A fitted model's guesses for materials that may not exist (not first-principles results)

[ML-DD-RSH-CAM] Cr3Si2O6(OH)2·2H2O (Cc): predicted band gap = 5.86 eV
[ML-HSE06] PbPt₂GaAl₃O₁₁ (P6₃mc, hexagonal): predicted band gap = 3.24 eV
[ML-HSE06] Nb3P2Rh3F30 (P61): predicted band gap = 3.07 eV
[ML-HSE06] AgZnS₂ (C2/m, monoclinic): predicted band gap = 0.00 eV
[ML-HSE06] Tl4CeS4 (C2/m): predicted band gap = 1.55 eV
[ML-HSE06] Hg4H6C10Br6N11 (C2/m): predicted band gap = 2.38 eV
[ML-HSE06] Zn2(CO3)(OH)2 (P21/c): predicted band gap = 5.33 eV
[ML-HSE06] Mg₂ZnCdSe₄ (Amm2, orthorhombic): predicted band gap = 2.66 eV
[an ML model of an optimally tuned hybrid with spin-orbit coupling] Na4GaAl3O8 (P321): predicted band gap = 7.26 eV
[ML-HSE06] GdInTeSeS (Imm2, orthorhombic): predicted band gap = 1.94 eV
[ML-HSE06] BaMn15Ag4As3P2 (Immm): predicted band gap = 0.00 eV
[ML-HSE06] CaCd₂O₃ (Cmcm, orthorhombic): predicted band gap = 1.96 eV
[ML-HSE06] RhPtZnIn (Pmmm, orthorhombic): predicted band gap = 0.00 eV
[ML-HSE06] HAcCo₆Se₈ (Pm3̄, cubic): predicted band gap = 0.76 eV
[ML-HSE06] YbZnSn (P6₃mc, hexagonal): predicted band gap = 0.00 eV
[ML-HSE06] K₇NbAs₄ (Pmn2₁, orthorhombic): predicted band gap = 1.78 eV
[ML-HSE06] MgTi₆S₁₂ (C2/m, monoclinic): predicted band gap = 0.00 eV
[ML-HSE06] Li₇Os(BF₄)₈ (P1, triclinic): predicted band gap = 3.07 eV
[ML-HSE06] CdTi₂O₄ (Imma, orthorhombic): predicted band gap = 1.69 eV
[ML-HSE06] Na2LiBiO4 (P2/c): predicted band gap = 2.81 eV
[ML-HSE06] NaBa₂GdCl₈ (P2/m, monoclinic): predicted band gap = 5.69 eV
[ML-HSE06] LaPu₂O₆ (P3̄m1, trigonal): predicted band gap = 0.21 eV
[ML-HSE06] TiPtPdAl (F4̄3m, cubic): predicted band gap = 0.00 eV
[ML-HSE06] CuScS₂ (P6₃/mmc, hexagonal): predicted band gap = 1.97 eV